Estimated by a model fitted to DFT

Co(0001)/scheelite-structured HfGeO4(001) interface | ML-estimated r2SCAN+rVV10 (remark: this method failed a lab check: a work of adhesion's change between two substrates) | W_sep 1.23 J/m^2
orthorhombic Si2CN4(100) on a NaCl-type LiI(110) substrate | ML-estimated r2SCAN+rVV10 | W_sep 0.46 J/m^2
cubic CdS(111)A on an orthorhombic V2MoO8(010) substrate | ML-estimated r2SCAN+rVV10 | W_sep 0.54 J/m^2
K(110)/Al-terminated 211 MAX-structured Ti2AlC(0001) interface | ML-estimated r2SCAN+rVV10 (remark: this method has passed no lab check, and failed one on pairs that react) | W_sep 0.73 J/m^2